These calculated values have been blurred a little, so none is exact.

The approximate DFT-r2SCAN value of the diffusion activation energy Q for vacancy-assisted diffusion of substitutional Re on Ag sites in fcc silver (remark: The lowest form has the vacancy as far from the guest as the definition allows, so they may repel, and be kept together only by the definition) is 2.1 eV.
We consider an Y–Ca defect pair (Y(Hf)–Ca(Hf)) in monoclinic hafnium oxide (P2_1/c, #14) (remark: the host may rearrange around Ca_Hf–Y_Hf(0); the host may rearrange around Ca_Hf(0)), for which the approximate DFT-HSE06 binding energy E_b for neutral pair from neutral constituents (> 0 is attractive) is about 0.70 eV.
Within the approximate DFT-r2SCAN approximation, the ε(1-/1+) − E_v for interstitial Cu in α-Al2O3 (R-3c) (remark: the host may rearrange around Cu_i(-1)) takes the value 6.5 eV.
For reference, the approximate DFT-r2SCAN dopant energy at the interface relative to that in bulk AlN for tin substituted for aluminum or gallium at the interface between AlN and the GaN(0001) substrate (0.71×10¹⁴ cm⁻²) is -0.1 eV.
The binding energy E_b for (C(O)-H(i))^{1-} from C(O)^{2-} + H(i)^{1+} (> 0 is attractive) obtained with approximate PBE0 for a H–C defect pair (H(i)–C(O)) in m-hafnium oxide is about 1.92 eV.
The approximate DFT-HSE06 3D migration barrier for vacancy-assisted diffusion of substitutional Bi on Ge sites in diamond-cubic germanium (charge state -2, unpaired electrons: 1) (remark: At the lowest form or the saddle a carrier is only weakly bound, and spreads over much of the supercell; The program warned of excitonic_instability at the lowest form or on the highest hop, so an electronic state may not be the lowest) is about 1.2 eV.
Q: What is the approximate DFT-r2SCAN change in the band discontinuities ΔE_v and ΔE_c (In0.5Ga0.5As minus InP) for bismuth substituted for arsenic or phosphorus at the interface between In0.5Ga0.5As and the InP(001) substrate (0.72×10¹⁴ cm⁻²)? A: 0.0 eV.
The binding energy E_b for (Ge(Al)-Ti(Al))^{2-} from Ge(Al)^{1-} + Ti(Al)^{1-} (> 0 is attractive) that approximate DFT-HSE06 assigns to a Ti–Ge defect pair (Ti(Al)–Ge(Al)) in wurtzite aluminum nitride (P6_3mc, #186) is 0.4 eV.
For interfacial H_i in Si0.75Ge0.25/Si(001) (1.69×10¹⁴ cm⁻²) (remark: the alloy is an ordered stand-in), approximate DFT-r2SCAN gives the dopant energy at the interface relative to that in bulk Si0.75Ge0.25 as 0.01 eV.
Going by approximate DFT-HSE06, the E_c − ε(0/1+) for a vacancy–F defect pair (V(Si)–F(O)) in zircon-type ZrSiO4 (remark: F_O–v_Si(+1) can rearrange into a lower defect; the host may rearrange around F_O–v_Si(+1); F_O–v_Si can rearrange into a lower defect) should be 5.08 eV.
In approximate LDA (VASP, on a learned potential's structure, mesh ang: 32), the segregation energy per defect associated with the O-decorated Σ3(111) boundary in Mo (interstitial position 1, 2× supercell) is -2.8 eV.
The approximate DFT-r2SCAN binding energy E_b for (As(N)-Ge(Ga))^{1+} from As(N)^{0} + Ge(Ga)^{1+} (> 0 is attractive) for a Ge–As defect pair (Ge(Ga)–As(N)) in wurtzite gallium nitride (P6_3mc, #186) is about -0.19 eV.
The short answer is that the approximate DFT-r2SCAN lowest energy found at a separation of 4.56 Å relative to the nearest-neighbor pair (charge state -2) for a N–N defect pair (N(O)–N(O)) in rhombohedral lanthanum aluminate is about -0.07 eV.
According to approximate DFT-r2SCAN, the impurity energy at the interface relative to the Si interior for Zn incorporated on Ge or Si sites at the boundary between the Si0.5Ge0.5 layer and the underlying Si(111) (1.95×10¹⁴ cm⁻²) (remark: the alloy is an ordered stand-in) equals about -0.4 eV.
Based on approximate r2SCAN+rVV10, the work per unit area to separate the interface into two free surfaces for P-3m1 Mg3Nb6O11(01-12) on I-42m Cu2HgSiTe4(001) is estimated at 1.24 J m-2.
